At the ML-DFT (r2SCAN) level, a (111) slab of tetragonal NaTa₃Os₄ intermetallic [P4/mmm] shows a vacuum work function of 3.99 eV.

At the ML-r2SCAN+rVV10 level, trigonal In₂GaAlSiTe₄ [P3̄m1] shows an incompressibility of 27.3 GPa.